Estimates, from a fitted model

Columns: ML-estimated bandgap [electron-volts]; ML-estimated Debye temperature [K]; ML-estimated modulus of elasticity [GPa]; ML-estimated average atomic volume [Å³]; ML-estimated thermal conductivity [W/(m K)]
EuBi₀.₁Lu₁.₉O₄: 2.73 349 167 14.53 2.38
Cd₀.₄₂Hg₀.₅₈Se: 0.67 159 42.0 28.3 1.03
SrAl₂Se₂S₂: 4.35 283 58 24.8 1.63
BaCdGeS₄: 3.31 227 45.2 26.2 1.09
Li₀.₅₆Ag₀.₄₄GaSe₂: 2.32 230 51 23.6 1.16
C₀.₉₂N₀.₀₈: 2.10 955 238 8.90 68
Mn₃N₂O₆: 3.10 346 58 11.94 2.55
Cs₂BiCl₅: 3.29 136 17.5 34.1 0.308
Ti0.12W0.88S2: 1.59 267 98 17.90 31.1
Ba6BiB3Se12: 1.95 170 37.5 29.2 0.58
Rb2TeBr3.8Cl2.2: 2.14 139 19.0 33.1 0.456
LiSb₃PbSe₆: 0.86 183 42.0 26.3 0.57
Li₂Sn(AsSe₃)₂: 1.32 195 34.0 24.1 0.91
La3InGe0.35Si0.15S7: 2.58 276 71 24.0 0.94
Gd2GeO4: 3.91 338 120 15.16 2.05
Mn₂FeRuO₆: 1.03 463 155 10.58 4.30